Learned estimates of DFT results for real and hypothetical materials (not first-principles results)

Within ML-r2SCAN meta-GGA, Hf3(AsO4)4(O2)2 [P-1] is found to have a Debye temperature of 289 K.
Within ML-r2SCAN meta-GGA, LuAgSn [P63mc] is found to have a Debye temperature of 253 K.
PdPtAl [Pmma] was studied in ML-r2SCAN meta-GGA, where its Debye temperature equals 334 K.
Within ML-r2SCAN meta-GGA, Hf7AlVPd7Au8 [P23] is found to have a Debye temperature of 248 K.
Within ML-r2SCAN meta-GGA, Zr5Pb3Bi [P63/mcm] is found to have a Debye temperature of 279 K.
K6Ag5P2Pb2O16 [P-1] was studied in ML-r2SCAN meta-GGA, where its Debye temperature equals 274 K.
Rh3Ge2Sb [P6/mmm] was studied in ML-r2SCAN meta-GGA, where its Debye temperature equals 370 K.
Mg8Zr8SnBi7 [C2/m] was studied in ML-r2SCAN+rVV10, where its Debye temperature equals 262 K.
Within ML-r2SCAN meta-GGA, Pd9Mo7 [Pm-3m] is found to have a Debye temperature of 391 K.
Sn3(PO4)2 (stannous phosphate) [P21/c] was studied in ML-r2SCAN+U, where its Debye temperature equals 222 K.
Ac2La2C2F5 [P-1] was studied in ML-r2SCAN+rVV10, where its Debye temperature equals 290 K.
Within ML-r2SCAN meta-GGA, RuCo2Rh [Cmcm] is found to have a Debye temperature of 458 K.
Within ML-r2SCAN meta-GGA, Sc4Se3O2 [C2/m] is found to have a Debye temperature of 396 K.
Cr6Se7 [P21/m] was studied in ML-r2SCAN+rVV10, where its Debye temperature equals 283 K.
NaAuF4 (sodium tetrafluoroaurate) [C2/c] was studied in ML-r2SCAN meta-GGA, where its Debye temperature equals 224 K.
RbBiS3 [P-1] was studied in ML-r2SCAN meta-GGA, where its Debye temperature equals 152 K.